According to ML-r2SCAN, a-ZrO2 covered by PtV (remark: a learned potential made the glass; this method failed a lab check) has an EWF of 4.30 eV.